Nb0.47Si0.3Sn0.23O2.235 glass | ML-r2SCAN+rVV10 (remark: a learned potential made the glass) | Young's modulus: 70 GPa
Ca0.55Hf0.45O1.45 glass | ML-r2SCAN+rVV10 (remark: a learned potential made the glass) | Young's modulus: 98 GPa
Al0.41B0.37Si0.22O1.61 glass | ML-r2SCAN+rVV10 (remark: a learned potential made the glass) | Young's modulus: 69 GPa
amorphous Si69Al24Ca7 oxynitride with 52% N | ML-r2SCAN+rVV10 (remark: a learned potential made the glass) | Young's modulus: 164 GPa